Estimated by a model fitted to DFT

h-BN (P63/mmc), complex of nitrogen replacing a boron atom and substitutional zirconium on the boron sublattice
functional: ML-HSE06
remark: shallow levels aren't counted
position of the +1/0 level above the VBM: 3.2 eV